Rough figures, taken from calculations and perturbed at random

Calculations on N on the O site adjacent to Al on the Hf site in monoclinic HfO2 (P21/c) with approximate HSE06 yield an ε(3+/2+) − Ev of 1.66 eV.